Estimated by a model fitted to DFT

With surrogate HSE06 hybrid DFT, we obtain for Ta on Hf's site next to W on Hf's site in monoclinic HfO2 (space group P21/c) a binding energy (positive if they attract) (between neutral defects) of 0.11 eV.
Calculations on the oxygen–beryllium complex (O_C–Be_i) in 4H-SiC (space group P63mc) with ML-predicted HSE06 hybrid DFT yield a binding energy (positive if they attract) (O_C(+2) + Be_i(+2) → O_C–Be_i(+4)) of -2.09 eV.